Machine-learning estimates, not calculations

estimated hybrid DFT (HSE06) gives gallium replacing tellurium paired with selenium replacing tellurium in ZnTe (zinc telluride) a binding energy of the complex (energy released on pairing) for E_F at midgap of 0.23 eV.

ML-hybrid DFT (HSE06) predicts that Ag on Si's site next to Li on Si's site in β-Si3N4 (P63/m) (remark: shallow levels aren't counted) has a trap level E_t − E_v (5-/6-) of 3.98 eV.

ML-predicted hybrid DFT (HSE06) gives Al on In's site next to Ga on Zn's site in InGaZnO4 (P2/m) (an ordered alloy) a binding energy of the complex (energy released on pairing) for (Al_In-Ga_Zn)^{•} from Al_In^{×} + Ga_Zn^{•} of 0.04 eV.

surrogate hybrid DFT (HSE06) gives Sc on Zn's site next to interstitial Ni in zinc-blende ZnSe (F-43m) a binding energy of the complex (energy released on pairing) for E_F at the VBM of -0.77 eV.

surrogate hybrid DFT (HSE06) gives Zn on Si's site next to interstitial Li in alpha-quartz SiO2 (P3221) (remark: shallow levels aren't counted) a trap level E_t − E_v (+/0) of 0.68 eV.

estimated hybrid DFT (HSE06) gives phosphorus replacing oxygen paired with strontium replacing lanthanum in A-type lanthana a binding energy of the complex (energy released on pairing) for neutral defects of 2.58 eV.

ML-predicted DFT (r2SCAN) predicts that interstitial ruthenium (Ru_i) diffusion in tetragonal zirconium dioxide (doubly positive) has a migration barrier of 2.56 eV.

ML-predicted hybrid DFT (HSE06) gives carbon replacing arsenic paired with a chlorine interstitial in GaAs (gallium arsenide) a binding energy of the complex (energy released on pairing) for E_F at the CBM of -0.02 eV.

estimated DFT (r2SCAN) gives interstitial oxygen (O_i) diffusion in bulk 2H-molybdenum disulphide (doubly negative) a migration barrier of 1.51 eV.

ML-hybrid DFT (HSE06) predicts that interstitial ruthenium (Ru_i) diffusion in AlN (aluminum nitride) (net charge 0) has a migration barrier of 1.57 eV.

ML-hybrid DFT (HSE06) predicts that sodium replacing strontium paired with phosphorus replacing titanium in tetragonal STO has a binding energy of the complex (energy released on pairing) for (Na_Sr-P_Ti)^{×} from Na_Sr′ + P_Ti^{•} of 0.01 eV.

estimated hybrid DFT (HSE06) predicts that rhenium replacing hafnium paired with scandium replacing hafnium in baddeleyite-type hafnia (remark: shallow levels aren't counted) has a trap level E_t − E_v (2+/+) of 2.11 eV.

estimated DFT (r2SCAN) predicts that As migration by the interstitial mechanism in ZrSiO4 (I41/amd) (zircon-type, charge -1) has a migration barrier of 0.7 eV.

ML-hybrid DFT (HSE06) predicts that lutetium replacing tin paired with a nitrogen interstitial in rutile tin dioxide (remark: shallow levels aren't counted) has a trap depth E_c − E_t (+/0) of 1.07 eV.

ML-estimated DFT (r2SCAN) predicts that interstitial arsenic (As_i) diffusion in tetragonal tin monoxide (singly negative) has a migration barrier of 0.93 eV.

surrogate hybrid DFT (HSE06) gives arsenic replacing silicon paired with lanthanum replacing carbon in 4H-silicon carbide (remark: shallow levels aren't counted) a trap level E_t − E_v (3+/2+) of 0.3 eV.

estimated hybrid DFT (HSE06) gives selenium replacing oxygen paired with silicon replacing aluminum in rhombohedral LAO a binding energy of the complex (energy released on pairing) for neutral defects of 0.19 eV.

ML-predicted hybrid DFT (HSE06) predicts that interstitial platinum (Pt_i) diffusion in ordered zincblende GaInAs2 (net charge 0) has a migration barrier of 0.52 eV.

ML-hybrid DFT (HSE06) predicts that Sc on In's site next to Zn on In's site in zinc-blende InP (F-43m) has a binding energy of the complex (energy released on pairing) for neutral defects of -0.01 eV.

ML-hybrid DFT (HSE06) gives a cobalt interstitial paired with a cobalt interstitial in cubic yttria (Ia-3) (remark: shallow levels aren't counted) a trap level E_t − E_v (2+/+) of 3.91 eV.

ML-estimated DFT (r2SCAN) predicts that migration of the I_N–Va_N pair in WC-type tantalum nitride has a migration barrier of 5.09 eV.

surrogate DFT (r2SCAN) gives interstitial arsenic (As_i) diffusion in Si (silicon) (triply positive) a migration barrier of 1.41 eV.

ML-hybrid DFT (HSE06) gives chlorine replacing oxygen paired with scandium replacing indium in cubic indium(III) oxide a binding energy of the complex (energy released on pairing) for neutral defects of 0.1 eV.

ML-predicted hybrid DFT (HSE06) gives a chromium interstitial paired with a nickel interstitial in argutite (germania) a binding energy of the complex (energy released on pairing) for (Cr_i-Ni_i)^{•••••} from Cr_i^{•••} + Ni_i^{••} of -1.65 eV.